Sr2BaLaIr in No. 123 by ML-r2SCAN → fraction of incident sunlight absorbed by an opaque specimen 47.8 %
Au5CuGe in No. 15 by ML-r2SCAN → fraction of incident sunlight absorbed by an opaque specimen 28.0 %
ScAlSn in No. 63 by ML-r2SCAN → fraction of incident sunlight absorbed by an opaque specimen 41.5 %
CaV3Zn2 in No. 63 by ML-r2SCAN → fraction of incident sunlight absorbed by an opaque specimen 43.6 %
Hf2PdPt9 in P4/mmm by ML-r2SCAN → fraction of incident sunlight absorbed by an opaque specimen 38.6 %
Nb5Ru6V in No. 6 by ML-r2SCAN → fraction of incident sunlight absorbed by an opaque specimen 37.4 %
Mg14InPb in No. 123 by ML-r2SCAN → fraction of incident sunlight absorbed by an opaque specimen 13.9 %
LaRuGa2 in Cmcm by ML-r2SCAN → fraction of incident sunlight absorbed by an opaque specimen 44.5 %